{"compound": "Ca1 Cr1 F5", "space_group": "#12", "method": "ML-r2SCAN+U", "shear elastic modulus [GPa]": 31}
{"compound": "C15H9NO2", "space_group": "P-1", "method": "ML-DFT (r2SCAN)", "shear elastic modulus [GPa]": 5}
{"compound": "P4/nmm CuMnAs(001) on I-42m Cu2HgSiTe4(103)", "method": "ML-r2SCAN+rVV10", "remark": "this method failed a lab check", "work of interfacial separation [J m⁻²]": 1.8}
{"compound": "B3 Hf2", "space_group": "#63", "method": "ML-DFT (r2SCAN)", "average linear thermal expansion coefficient at room temperature [ppm/K]": 5}